Learned estimates of DFT results for known or invented materials (not first-principles results)

compound, space group, case, method, remark, result
crystalline W3Pt on amorphous Al2O3, -, -, ML-r²SCAN, a learned potential made the glass; this method failed a lab check, gate electrode EWF 4.62 eV
Tl(0001) contact to single-layer ZrSe2, -, -, ML-r2SCAN+rVV10 with HSE06 band edges, this method failed a lab check, Ec − EF at the interface 0.21 eV
double-layer SiP2S6, -, -, ML-r2SCAN+rVV10, this method failed a lab check, work of separation 0.259 J/m^2
triclinic C26H18F8P4O8, P-1, -, ML-r2SCAN+rVV10, -, ΔEf -0.64 eV per atom
monoclinic Ti5N6, C2/m, "neutral Va_N, nitrogen-rich environment", ML-r²SCAN, -, formation energy 2.63 eV
Cd0.7Lu0.3O1.15 in contact with 4H-SiC, -, -, ML-r2SCAN with hybrid band edges, a learned potential made the glass; this method failed a lab check, conduction band offset (insulator minus the semiconductor) -1.85 eV
triclinic potassium ditungstate, P-1, -, ML-r²SCAN, -, hole effective mass mp* 10.8 m_0
amorphous Ge40In8Se33S19, -, -, ML-r2SCAN+rVV10, a learned potential made the glass, formation energy -0.21 eV per atom
orthorhombic antiperovskite Ca3SiO, Pnma, La_Ca, ML-HSE06, further charges may be stable, (0/+1) defect level above the top of the valence band 0.60 eV
"Si–Al–Ta–O–N glass (21.8 at.% Si, 9.2 at.% Al, 4.2 at.% Ta, 58.3 at.% O and 6.5 at.% N)", -, -, ML-r²SCAN, a learned potential made the glass, predicted band gap (tail states included) 3.25 eV
BaOsB, Pmmn, (010) surface, ML-r²SCAN, -, work function φ 2.41 eV
orthorhombic Ta3Rh3Zn2, Pmmm, -, ML-r²SCAN, -, ħω_p 4.43 eV